* Zr3C2Te (space group P-3m1): ML-DFT (r2SCAN) C33 292 GPa
* BaZnSn2 (space group P21/m, monoclinic): ML-DFT (r2SCAN) ε2 at 0.5 eV excluding the intraband (Drude) term 33.1
* KAl2S3 (space group R-3m, rhombohedral): ML-r2SCAN shifted to the HSE06 gap long-wavelength birefringence 0.071
* Lu12Ag2Ge3As2O30 (space group Pmm2, orthorhombic): ML-r2SCAN shifted to the HSE06 gap nc(589 nm) 1.95
* BaCrTeO6 (space group C2, monoclinic): ML-hybrid DFT (HSE06) electronic polarizability αe 14.9 Å³ per formula unit
* La3Hf9Ge3PN4 (space group R3m, rhombohedral): ML-DFT (r2SCAN) localized surface plasmon resonance quality factor −ε1/ε2 at 633 nm 0.03
* zinc selenate (space group I41/a, tetragonal): ML-DFT (r2SCAN) ionic contribution to the dielectric constant 8.2
* Rb2NiPt2S4 (space group Fmmm, orthorhombic): ML-r2SCAN+rVV10 volume per atom 23.8 A^3/atom